RbBr4 [P21/c]
functional: ML-r²SCAN+rVV10
bulk modulus: 13 GPa

monoclinic Zr₂Mn₂C₃ [No. 12]
functional: ML-r²SCAN
bulk modulus: 172 GPa